ML-r2SCAN+rVV10 gives amorphous Si47H27N21Nb5 at 1.886 g/cm³ (remark: a learned potential made the glass) a ΔE$_{form}$ of -0.3 eV/atom. ML-DFT (r2SCAN) predicts that a (100)-oriented N$_2$NbOY surface [Pna2$_1$] has a surface energy per unit area of 1.5 J/m2. ML-DFT (r2SCAN) predicts that selenium trioxide (SeO$_3$) [Ama2] has an E$_f$ of -0.5 eV/atom. ML-DFT (r2SCAN) predicts that Ca6AlCu2Ge [I4/mcm] has an intraband plasma frequency of 2.3 eV. ML-DFT (r2SCAN) gives a-Al$_2$O$_3$ with a Zr$_3$Sc overlayer (remark: a learned potential made the glass) an unrelaxed work of separation of 3.9 J/m2. ML-r2SCAN+U and HSE06 gives FeLu$_2$O$_7$Sb [Imma] a static dielectric constant ε$_0$ of 23. ML-r2SCAN+rVV10 gives a (11$\bar{2}$0)-oriented Ca$_3$O$_{13}$Sr$_2$V$_3$ surface [P$\bar{6}$] a surface energy per unit area of 0.9 J/m2. ML-r2SCAN+rVV10 predicts that Al$_2$AsBi [I$\bar{4}$2d] has a κ$_L$ (avg., isotopically pure, 300 K, r2SCAN-BTE) of 21 W m-1 K-1. ML-r2SCAN+rVV10 with HSE06 band edges predicts that a Ni$_3$P(110) (I$\bar{4}$) contact on Ba$_3$SiO$_5$(001) (I4/mcm) (remark: this method failed a lab check) has an n-type Schottky barrier height of 3.2 eV. ML-hybrid DFT (HSE06) predicts that melt-quenched amorphous Si$_{0.35}$Sb$_{0.59}$S$_{0.06}$ (remark: a learned potential made the glass) has a predicted E$_g$ excluding tail states of 1.4 eV. ML-GW (G₀W₀@r2SCAN) gives B$_8$O$_{24}$PSb$_7$Sr$_{24}$ [P2$_1$] a predicted band gap E$_g$ of 3.2 eV. ML-r2SCAN+rVV10 gives CsLi3Ba3Pt3 [P4/nmm] a B$_0$ of 22 GPa.